Surrogate-model predictions

Task: estimate the ML-HSE result for a complex of a lanthanum dopant on a zinc site and a nitrogen dopant on an oxygen site in ZnO (remark: shallow levels aren't counted).
Answer: transition level below conduction band (+3/+1) 2.46 eV

Q: What does ML-estimated HSE give for a complex of an iodine dopant on an oxygen site and a silicon dopant on an oxygen site in baddeleyite-type HfO₂ (remark: shallow levels aren't counted)?
A: The transition level below conduction band (+3/+1) is 3 eV.

Q: What does ML-HSE give for a complex of a sulfur dopant on a carbon site and a tin dopant on a carbon site in 4H-SiC (remark: shallow levels aren't counted)?
A: The transition level above valence band (+2/+1) is 2.57 eV.

Task: estimate the ML-estimated r²SCAN result for zirconium-vacancy-assisted migration of zirconium-site gallium in ZrO₂ (P4₂/nmc, No. 137) (tetragonal, 5- charge state).
Answer: migration barrier 2.52 eV

Q: What does estimated HSE give for a complex of a carbon dopant on an oxygen site and an iron dopant on an aluminum site in sapphire (Al₂O₃)?
A: The binding energy (positive if they attract) (C_O(+2) + Fe_Al(0) → C_O–Fe_Al(+2)) is 1.67 eV.

Q: What does estimated HSE give for a complex of a molybdenum dopant on a gallium site and an yttrium dopant on a gallium site in β-Ga₂O₃ (C2/m, No. 12)?
A: The binding energy (positive if they attract) (Mo_Ga(0) + Y_Ga(0) → Mo_Ga–Y_Ga(0)) is 0.07 eV.

Task: estimate the ML-estimated HSE result for interstitial Si next to interstitial vanadium (V, which isn't a vacancy) in diamond cubic Si (Fd-3m).
Answer: binding energy (positive if they attract) (Si_i(-1) + vanadium_i(0) → Si_i–vanadium_i(-1)) 2.45 eV

Q: What does ML-estimated HSE give for a complex of an antimony dopant on a silicon site and a strontium dopant on a hafnium site in zircon-type HfSiO₄ (remark: shallow levels aren't counted)?
A: The transition level above valence band (+2/+1) is 0.04 eV.

Task: estimate the surrogate r²SCAN result for tungsten interstitial migration in GaN (1+ charge state).
Answer: migration barrier 1.2 eV

Q: What does surrogate HSE give for a complex of a beryllium dopant on an indium site and a silicon dopant on an indium site in bixbyite In₂O₃ (Ia3̄, No. 206)?
A: The binding energy (positive if they attract) (Be_In(-1) + Si_In(+1) → Be_In–Si_In(0)) is 0.64 eV.

Task: estimate the estimated HSE result for a complex of an indium dopant on a hafnium site and an interstitial lithium atom in ordered Hf₀.₅Zr₀.₅O₂ (Pc, No. 7) (an ordered alloy) (remark: shallow levels aren't counted).
Answer: transition level above valence band (+1/0) 0.47 eV

Task: estimate the surrogate HSE result for a complex of substitutional phosphorus and an interstitial chlorine atom in diamond (C) (remark: shallow levels aren't counted).
Answer: transition level above valence band (+1/0) 2.95 eV

Q: What does surrogate HSE give for interstitial Fe next to interstitial H in zinc-blende SiGe (F-43m) (an ordered alloy)?
A: The binding energy (positive if they attract) (Fe_i(0) + H_i(+1) → Fe_i–H_i(+1)) is 0.59 eV.